# A fitted model's guesses for materials that may not exist

Calculations on the (010) surface of Mg2In in Pnma with ML-r2SCAN meta-GGA yield a work function of 3.88 eV. With ML-HSE06 hybrid DFT, we obtain for Cs2LiLaAt6 in Fm-3m, #225 an electronic permittivity of 4.01. Calculations on Ag2GeTe3 in P4/m with ML-r2SCAN+rVV10 yield a bulk modulus of 25.8 GPa. With ML-r2SCAN meta-GGA, we obtain for AgBi on amorphous HfO2 (remark: a learned potential made the glass) a unrelaxed work of separation of 0.24 J/m². With ML-r2SCAN+rVV10, we obtain for P4/mmm TiAlN2(001) [rock salt (100)] on I4/mcm W5Si3(110), fit 3 (remark: this method failed a lab check) a work of separation of 3.07 J/m². With ML-r2SCAN+rVV10 with HSE06 band edges, we obtain for orthorhombic LaYO3(001) covered by cubic Nb3Pt(100) (remark: this method failed a lab check) an electron barrier of 2.39 eV. With ML-HSE06 hybrid DFT, we obtain for In2Al2O5 in P63/mmc an estimated band gap of 2.54 eV. With ML-r2SCAN+rVV10, we obtain for the monolayer WSSe (Se side down)/HfTe2 interface a unrelaxed work of separation of 0.27 J/m². With ML-r2SCAN meta-GGA, we obtain for a neutral vacant Se site (Va_Se) in Ba2Se in Pmmn, #59 (Se-rich) a formation energy of 4.91 eV. Calculations on Ba3SiBr2 in Fddd, #70 with ML-r2SCAN+rVV10 yield an estimated band gap of 0.31 eV. Calculations on CaGa2S4 in P21/c, #14 with ML-HSE06 hybrid DFT yield an estimated band gap of 3.76 eV. With ML-r2SCAN+rVV10, we obtain for amorphous Zr42Si10Se48 (remark: a learned potential made the glass) a density of 5.46 g/cm³. Calculations on Fm-3m LaSe(100) on Cmcm TaB(001) with ML-r2SCAN+rVV10 (remark: this method failed a lab check) yield a work of separation of 2.08 J/m². With ML-r2SCAN meta-GGA, we obtain for Te6TiIn in P4/mmm, #123 a plasma frequency of 3.98 eV. With ML-r2SCAN meta-GGA, we obtain for HoReB4 in Pbam (remark: 4f levels left out) an estimated band gap of 0.00 eV. With ML-r2SCAN meta-GGA, we obtain for Ga3Rh/a-ZrO2 (remark: a learned potential made the glass; this method failed a lab check) an effective work function of 3.89 eV. Calculations on a two-layer ScS2 slab with ML-r2SCAN+rVV10 (remark: this method failed a lab check) yield a work of separation of 0.336 J/m². With ML-r2SCAN+rVV10 with HSE06 band edges, we obtain for tetragonal Nd2O2Te(103) covered by cubic LaPt2(110) (remark: this method failed a lab check; 4f levels left out) an electron barrier of 0.87 eV. Calculations on YPbSbP in Cc, #9 with ML-r2SCAN+rVV10 yield a formation energy of -0.74 eV per atom. Calculations on a (10-10)-oriented surface of NaTi2N3 in P-3m1, #164 (from the bulk band edges) with ML-HSE06 hybrid DFT yield an ionization energy of 4.43 eV. With ML-r2SCAN+rVV10, we obtain for Rb2LiYCl6 in Fm-3m, #225 a bulk modulus of 27.1 GPa. With ML-r2SCAN meta-GGA, we obtain for the (110) surface of AlHf4Hg in F-43m a surface energy of 1.81 J/m². Calculations on a (101)-oriented surface of Mg2Zr2Sc2Sn2H9 in I4mm, #107 with ML-r2SCAN meta-GGA yield a work function of 3.76 eV. Calculations on Mg3Be7ZnHgPo4Te8 in P-43m, #215 with ML-r2SCAN+rVV10 (remark: without LO-TO splitting) yield a highest zone-center phonon of 472 cm⁻¹.